MgZr15Si16 in Cm / ML-r²SCAN, quasi-harmonic to first order / average linear CTE at 300 K (r2SCAN) 8.1 10⁻⁶/K
interface of InP with GaAs1−xSbx (x = 0.625), strained to InAs0.8125Sb0.1875 (001) / ML-HSE06+SOC (remark: this method failed a lab check) / valence band offset (InP relative to GaAs0.375Sb0.625) -0.71 eV
ScCuTe2 in P4/nmm, (001) surface / ML-r2SCAN meta-GGA / WF 4.88 eV
TaRhPt4 in C2/m, No. 12 / ML-r2SCAN meta-GGA / incompressibility 277 GPa